Machine-learning estimates.

ML-r²SCAN+rVV10 predicts that CeTcBr4Cl4 (space group #20) has an electron effective mass of 20.9 mₑ. ML-r²SCAN+U predicts that FeTiNbO6 (space group #102) has an electron effective mass of 4.8 mₑ. ML-HSE06 with spin-orbit coupling where it matters, over all directions predicts that In3Ga3Al2As8 (space group #217) has an electron effective mass of 0.081 mₑ. ML-r²SCAN+U predicts that MnV(SeO4)2 (space group #11) has an electron effective mass of 3.9 mₑ. ML-DFT-r2SCAN predicts that Ac3Bi5O12 (space group #217) has an electron effective mass of 2.8 mₑ. ML-DFT-r2SCAN predicts that CsAgSnF6 (space group P312) has an electron effective mass of 0.65 mₑ. ML-DFT-r2SCAN gives KAlCr2O8 (space group #148) an electron effective mass of 7.0 mₑ. ML-r²SCAN+rVV10 predicts that CrSb2S4Br (space group #12) has an electron effective mass of 1.04 mₑ. ML-r²SCAN+rVV10 predicts that AuGe16F31 (space group #6) has an electron effective mass of 3.6 mₑ. ML-r²SCAN+U gives Cu2FeAlO5 (space group #33) an electron effective mass of 10.6 mₑ. ML-DFT-r2SCAN predicts that Li2Sb3As3O15 (space group P21/m) has an electron effective mass of 0.53 mₑ. ML-r²SCAN, without spin-orbit coupling, over all directions predicts that BaSr2Zr2SiO9 (space group Pm-3m) has an electron effective mass of 0.64 mₑ. ML-DFT-r2SCAN gives Cs2H2P2O7 (space group #15) an electron effective mass of 0.48 mₑ. ML-r²SCAN+rVV10 gives Li2BaMgBi2 (space group #26) an electron effective mass of 0.33 mₑ. ML-DFT-r2SCAN predicts that BaV4Zn3Se16 (space group #33) has an electron effective mass of 5.4 mₑ. ML-DFT-r2SCAN gives AgAlP2Se6 (space group #5) an electron effective mass of 0.248 mₑ. ML-DFT-r2SCAN gives MgZnAl4As4Te2 (space group #31) an electron effective mass of 0.38 mₑ. ML-DFT-r2SCAN gives SrZr5O11 (space group C2/m) an electron effective mass of 2.15 mₑ. ML-r²SCAN+rVV10 predicts that Ba2VBr6 (space group #14) has an electron effective mass of 10.4 mₑ. ML-DFT-r2SCAN gives In3P6N13 (space group #160) an electron effective mass of 0.61 mₑ. ML-DFT-r2SCAN predicts that Ag2ZnRuO4 (space group #15) has an electron effective mass of 2.9 mₑ. ML-r²SCAN+rVV10 gives K4Na2Mn3Cd3Br18 (space group #12) an electron effective mass of 0.42 mₑ. ML-DFT-r2SCAN gives CaSn2P2 (space group P42mc) an electron effective mass of 0.40 mₑ. ML-DFT-r2SCAN gives BiRhSe (space group #61) an electron effective mass of 0.51 mₑ. ML-r²SCAN+rVV10 predicts that Si14H10Ba6 (space group #2) has an electron effective mass of 0.66 mₑ. ML-r²SCAN+rVV10 gives KGeHgO2Br2 (space group #15) an electron effective mass of 0.90 mₑ. ML-DFT-r2SCAN gives YGaTeO6 (space group #4) an electron effective mass of 0.47 mₑ. ML-r²SCAN+rVV10 gives RbLiPbCl6 (space group #149) an electron effective mass of 1.48 mₑ. ML-DFT-r2SCAN gives Sb2SiS5 (space group Cc) an electron effective mass of 0.86 mₑ. ML-DFT-r2SCAN gives MgHC5O4 (space group #12) an electron effective mass of 4.0 mₑ. ML-DFT-r2SCAN predicts that MgBeSe2 (space group #115) has an electron effective mass of 0.33 mₑ. ML-DFT-r2SCAN predicts that Na5V2N5 (space group #12) has an electron effective mass of 1.67 mₑ.